Estimates for ideal, clean interfaces

{"compound": "cubic FeSi(110) with a hexagonal C(0001) overlayer", "method": "estimated r²SCAN+rVV10", "remark": "this method failed a lab check: work of separation", "work of separation (WoS) [J/m²]": 0.3}
{"compound": "orthorhombic BiVO₄(010) with a cubic YB₁₂(110) overlayer", "method": "estimated r²SCAN+rVV10", "remark": "this method failed a lab check: work of separation", "work of separation (WoS) [J/m²]": 2.2}
{"compound": "Ba(110) deposited on NiSi(210)", "method": "estimated r²SCAN+rVV10", "remark": "this method has passed no lab check, and failed one on pairs that react", "interfacial cleavage energy [J/m²]": 2.3}
{"compound": "cubic SrO(100) with an orthorhombic TaNi₃(001) overlayer", "method": "estimated r²SCAN+rVV10", "remark": "this method failed a lab check: work of separation", "work of separation (WoS) [J/m²]": 1}
{"compound": "anti-K2NiF4-type Ca₄P₂O(001) with a cubic TiN(100) overlayer", "method": "estimated r²SCAN+rVV10", "remark": "this method failed a lab check: work of separation", "work of separation (WoS) [J/m²]": 0.8}
{"compound": "R-3m LaCuO2(11-20) on P-421m BaS3(101)", "method": "estimated r²SCAN+rVV10", "work of separation (WoS) [J/m²]": 0.6}
{"compound": "cubic CdSe(100) with a face-centered cubic Ni(110) overlayer", "method": "estimated r²SCAN+rVV10", "remark": "this method failed a lab check: work of separation", "work of separation (WoS) [J/m²]": 1.8}
{"compound": "cubic HgF₂(111) with a rhombohedral Bi₂Te₃(0001) overlayer", "method": "estimated r²SCAN+rVV10", "work of separation (WoS) [J/m²]": 0.4}
{"compound": "Ba(110) deposited on Nb-terminated NbB₂(0001)", "method": "estimated r²SCAN+rVV10", "remark": "this method has passed no lab check, and failed one on pairs that react", "interfacial cleavage energy [J/m²]": 1.8}
{"compound": "tetragonal HgCdTe₂(100) [zincblende (110)] with a rhombohedral CaPtF₆(011̄2) overlayer", "method": "estimated r²SCAN+rVV10", "work of separation (WoS) [J/m²]": 0.4}
{"compound": "P63/mmc CrSb(0001) on P21/m NbSe3(001)", "method": "estimated r²SCAN+rVV10", "work of separation (WoS) [J/m²]": 1.3}
{"compound": "tetragonal MoSi₂(101) with a body-centered cubic Li(111) overlayer", "method": "estimated r²SCAN+rVV10", "work of separation (WoS) [J/m²]": 2.5}
{"compound": "TiO₂(110) (P4₂/mnm) with a face-centered cubic Pb(111) overlayer", "method": "estimated r²SCAN+rVV10", "remark": "this method failed a lab check: work of separation", "work of separation (WoS) [J/m²]": 0.6}
{"compound": "trigonal Sb₂Te(0001) with a tetragonal Ti₅Te₄(100) overlayer", "method": "estimated r²SCAN+rVV10", "work of separation (WoS) [J/m²]": 0.3}
{"compound": "orthorhombic V₃B₄(001) with a cubic Laves phase YNi₂(110) overlayer", "method": "estimated r²SCAN+rVV10", "work of separation (WoS) [J/m²]": 4.4}
{"compound": "I4/m Nb5Te4(100) on Pn-3m Cu2O(110)", "method": "estimated r²SCAN+rVV10", "remark": "this method failed a lab check: work of separation", "work of separation (WoS) [J/m²]": 0.8}
{"compound": "tetragonal Pt₂Si(100) with a cubic RhSi(110) overlayer", "method": "estimated r²SCAN+rVV10", "work of separation (WoS) [J/m²]": 2.9}
{"compound": "tetragonal Ta₂Ni(101) with an orthorhombic Ru₅Si₃(010) overlayer", "method": "estimated r²SCAN+rVV10", "work of separation (WoS) [J/m²]": 5.5}
{"compound": "hexagonal NbSi₂(0001) with a cubic Laves phase MgCu₂(111) overlayer", "method": "estimated r²SCAN+rVV10", "work of separation (WoS) [J/m²]": 4.2}
{"compound": "cubic RuSi(100) with a hexagonal InGaO₃(101̄2) overlayer", "method": "estimated r²SCAN+rVV10", "work of separation (WoS) [J/m²]": 1.9}
{"compound": "hexagonal ZnO(112̄0) with a body-centered cubic Nb(110) overlayer", "method": "estimated r²SCAN+rVV10", "remark": "this method failed a lab check: work of separation", "work of separation (WoS) [J/m²]": 2.8}
{"compound": "cubic C(110) with a hexagonal close-packed Os(0001) overlayer", "method": "estimated r²SCAN+rVV10", "remark": "this method failed a lab check: work of separation", "work of separation (WoS) [J/m²]": 4.9}
{"compound": "orthorhombic InGaN₂(010) [wurtzite (10-10)] with a cubic TaIr₃(100) overlayer", "method": "estimated r²SCAN+rVV10", "remark": "this method failed a lab check: work of separation", "work of separation (WoS) [J/m²]": 3.3}
{"compound": "D0a Cu₃Al(001) with a hexagonal Nb₅N₆(101̄0) overlayer", "method": "estimated r²SCAN+rVV10", "work of separation (WoS) [J/m²]": 3}
{"compound": "face-centered cubic Ni(111) with a tetragonal TiSb₂(112) overlayer", "method": "estimated r²SCAN+rVV10", "work of separation (WoS) [J/m²]": 2.9}
{"compound": "cubic Rb₂O(111) with a face-centered cubic Au(110) overlayer", "method": "estimated r²SCAN+rVV10", "remark": "this method failed a lab check: work of separation", "work of separation (WoS) [J/m²]": 0.7}
{"compound": "I4/mcm CoSn2(101) on R-3c NdAlO3(11-20)", "method": "estimated r²SCAN+rVV10", "remark": "this method failed a lab check: work of separation", "work of separation (WoS) [J/m²]": 0.7}
{"compound": "P63/mmc Pt2Si3(0001) on Pnma ZrPtGe(001)", "method": "estimated r²SCAN+rVV10", "work of separation (WoS) [J/m²]": 3.3}
{"compound": "P63/mmc RhTe(10-10) on P-3m1 CaI2(0001)", "method": "estimated r²SCAN+rVV10", "remark": "this method failed a lab check: work of separation", "work of separation (WoS) [J/m²]": 0.2}
{"compound": "tetragonal TaO₂(101) with a NiAs-type RhTe(101̄0) overlayer", "method": "estimated r²SCAN+rVV10", "work of separation (WoS) [J/m²]": 0.7}
{"compound": "hexagonal Ru(0001) with a hexagonal Re(101̄0) overlayer", "method": "estimated r²SCAN+rVV10", "work of separation (WoS) [J/m²]": 5.5}
{"compound": "cubic ZrRu(110) with a cubic Mo₃Ga(100) overlayer", "method": "estimated r²SCAN+rVV10", "work of separation (WoS) [J/m²]": 4}